Calculated results with some random noise added

Formula	Space group	System	Method	Remark	Result
alpha-quartz SiO2	P3221	F on O's site next to N on O's site	approximate HSE06 hybrid DFT	F_O–N_O(0) has rearranged away from the named sites; the host may rearrange around F_O(0)	pairing energy (energy cost of separating the pair) for neutral pair from neutral constituents 5.16 eV
GaP	-	silicon substitutional on gallium next to a cadmium substitutional on gallium (Si(Ga)–Cd(Ga))	approximate HSE06 hybrid DFT	-	pairing energy (energy cost of separating the pair) for neutral pair from neutral constituents 2.96 eV
Ta	Im3̄m, cubic	interstitial nitrogen (Nᵢ) diffusion, bcc	approximate r2SCAN meta-GGA	-	migration barrier for 3D percolation 1.62 eV
CaF₂	Fm3̄m, cubic	interstitial gallium (Gaᵢ) diffusion, fluorite-type, q = +1	approximate r2SCAN meta-GGA	-	migration barrier for 3D percolation 1.74 eV
theta-Al2O3	C2/m	Si on Al's site next to a vacancy of Al	approximate HSE06 hybrid DFT	the host may rearrange around Si_Al–v_Al(0)	pairing energy (energy cost of separating the pair) for Si(Al)• + V(Al)′ → (Si(Al)–V(Al))× 0.55 eV
o-HfO₂	Pca2₁, orthorhombic	yttrium substitutional on hafnium next to a silicon substitutional on hafnium (Y(Hf)–Si(Hf))	approximate HSE06 hybrid DFT	the host may rearrange around Si_Hf–Y_Hf(+2); the host may rearrange around Y_Hf(+1)	pairing energy (energy cost of separating the pair) for Si(Hf)• + Y(Hf)• → (Si(Hf)–Y(Hf))•• 0.35 eV
monoclinic O₂Zr	-	tantalum substitutional on zirconium next to a calcium substitutional on zirconium (Ta(Zr)–Ca(Zr))	approximate HSE06 hybrid DFT	the host may rearrange around Ca_Zr–Ta_Zr(+1); the host may rearrange around Ca_Zr(0)	pairing energy (energy cost of separating the pair) for Ca(Zr)× + Ta(Zr)• → (Ca(Zr)–Ta(Zr))• 0.36 eV
Si	-	substitutional platinum atom next to a substitutional gallium atom (Pt(Si)–Ga(Si))	approximate HSE06 hybrid DFT	-	pairing energy (energy cost of separating the pair) for Ga(Si)′ + Pt(Si)× → (Ga(Si)–Pt(Si))′ 0.23 eV
C-type O₃Sc₂	-	nitrogen substitutional on oxygen next to a fluorine substitutional on oxygen (N(O)–F(O))	approximate HSE06 hybrid DFT	-	pairing energy (energy cost of separating the pair) for neutral pair from neutral constituents 3.69 eV
AsGa	-	tellurium substitutional on arsenic next to a selenium substitutional on arsenic (Te(As)–Se(As))	approximate HSE06 hybrid DFT	-	pairing energy (energy cost of separating the pair) for Fermi energy at mid-gap 0 eV
monoclinic Ga₂O₃	-	titanium substitutional on gallium next to a chlorine substitutional on oxygen (Ti(Ga)–Cl(O))	approximate HSE06 hybrid DFT	-	pairing energy (energy cost of separating the pair) for neutral pair from neutral constituents -0.02 eV
β-CSi	-	oxygen substitutional on carbon next to a nitrogen substitutional on carbon (O(C)–N(C))	approximate HSE06 hybrid DFT	-	ε(+3/+2) − E_v 1.93 eV
BN	P63/mmc	Cr migration by the interstitial mechanism, hexagonal, charge +1, unpaired electrons: 5	approximate r2SCAN meta-GGA	-	E_mig within the (0 0 1) plane 0.45 eV
hexagonal GeO₂	-	germanium vacancy next to a fluorine substitutional on oxygen (V(Ge)–F(O))	approximate HSE06 hybrid DFT	F_O–v_Ge(+1) can rearrange into a lower defect; F_O–v_Ge can rearrange into a lower defect; v_Ge can rearrange into a lower defect	pairing energy (energy cost of separating the pair) for F(O)• + V(Ge)× → (F(O)–V(Ge))• 2.37 eV
O₂Ti	I4₁/amd, tetragonal	interstitial calcium (Caᵢ) diffusion, anatase, q = +2	approximate HSE06 hybrid DFT	-	migration barrier for 3D percolation 0.73 eV
zinc-blende Si₀.₅Ge₀.₅	-	antimony substitutional on silicon next to a phosphorus substitutional on germanium (Sb(Si)–P(Ge)), modeled as an ordered alloy	approximate HSE06 hybrid DFT	-	pairing energy (energy cost of separating the pair) for neutral pair from neutral constituents 0.5 eV
GaN	-	interstitial fluorine next to a phosphorus substitutional on nitrogen (Fᵢ–P(N))	approximate HSE06 hybrid DFT	F_i can rearrange into a lower defect	pairing energy (energy cost of separating the pair) for P(N)• + Fᵢ• + h⁺ → (P(N)–Fᵢ)••• 3.46 eV
beta-N₄Si₃	-	oxygen substitutional on nitrogen next to a boron substitutional on silicon (O(N)–B(Si))	approximate HSE06 hybrid DFT	-	ε(0/-2) − E_v 4.82 eV
A-La₂O₃	-	zirconium substitutional on lanthanum next to a hafnium substitutional on lanthanum (Zr(La)–Hf(La))	approximate HSE06 hybrid DFT	-	pairing energy (energy cost of separating the pair) for Hf(La)′ + Zr(La)′ → (Hf(La)–Zr(La))′′ 0.26 eV
OZn	-	lithium substitutional on zinc next to a chlorine substitutional on oxygen (Li(Zn)–Cl(O))	approximate HSE06 hybrid DFT	a level of Li_Zn(0) may be missing; Li_Zn probably holds its hole too weakly here	pairing energy (energy cost of separating the pair) for neutral pair from neutral constituents 3.16 eV
ordered Hf₀.₅Zr₀.₅O₂	Pc, monoclinic	oxygen vacancy next to an yttrium substitutional on hafnium (V(O)–Y(Hf)), modeled as an ordered alloy	approximate HSE06 hybrid DFT	-	pairing energy (energy cost of separating the pair) for Y(Hf)′ + V(O)•• → (Y(Hf)–V(O))• 0.62 eV
ordered In₀.₅Ga₀.₅As	P4̄m2, tetragonal	interstitial sulfur (Sᵢ) diffusion, ordered zinc-blende, q = 0	approximate r2SCAN meta-GGA	-	E_mig within the (0 0 1) plane 1.32 eV
tungstenite (S₂W)	P6₃/mmc, hexagonal	sulfur vacancy next to an oxygen substitutional on sulfur (V(S)–O(S))	approximate HSE06 hybrid DFT	-	pairing energy (energy cost of separating the pair) for Fermi energy at the valence band edge -0.09 eV
MgO	Fm-3m	Na on Mg's site next to a vacancy of Mg	approximate HSE06 hybrid DFT	-	ε(+1/0) − E_v -0.04 eV